Predictions of a model fitted to DFT for possibly hypothetical materials (not simulated directly):

| crystal | symmetry | method | predicted band-gap energy [eV] |
|---|---|---|---|
| C26H31NO4 | P1, No. 1 | ML-hybrid DFT (HSE06) | 4.3 |